CdGaON in #29, C-for-N substitution (C_N) by ML-r²SCAN with HSE06 band edges (remark: further charges may be stable) -> transition level ε(0/-) measured from the VBM 1.29 eV
Hf5Si3/GaAs(110) interface by ML-r²SCAN with HSE06 band edges (remark: this method failed a lab check) -> n-type Schottky barrier 0.48 eV
Ba2Mg18Zn13Pd6 in #2 by ML-r2SCAN -> unscreened plasma frequency 3.66 eV
monoclinic Sr2CoWO6 by ML-r²SCAN+U (remark: without LO-TO splitting) -> highest phonon wavenumber at q = 0 (without LO–TO splitting) 832 1/cm
YF3(010) (β-YF3 structure)/CuPd(110) interface by ML-r²SCAN+rVV10 with HSE06 band edges -> n-type Schottky barrier 4.15 eV
BeO(11−20) (wurtzite structure)/V(110) interface by ML-r²SCAN+rVV10 with HSE06 band edges -> n-type Schottky barrier 4.69 eV
Ir3Ti on ZrO2, with 4.5 interfacial O atoms per nm² by ML-r2SCAN (remark: a learned potential made the glass; this method failed a lab check) -> effective work function (EWF) 4.84 eV
BaTi4O9 in Pmmn, Ba vacancy, in the growth that favours it most by ML-r²SCAN with HSE06 band edges (remark: further charges may be stable) -> defect formation energy at mid-gap 1.36 eV
Ho5TeS4 in #166 by ML-TASK (remark: 4f levels left out) -> estimated E_g 0.00 eV
RaTaSbO6 in #163, W-for-Ta substitution (W_Ta), in the growth that favours it most by ML-r²SCAN with HSE06 band edges (remark: further charges may be stable) -> defect formation energy at mid-gap -0.09 eV
amorphous Si22.1Y9.9Ta4.8O47.4N15.8 by an ML model of a learned potential -> mass per unit volume 4.15 g/cm^3
MnThGeO6 (0001) in #149, from the bulk band edges by ML-r2SCAN -> IP 5.56 eV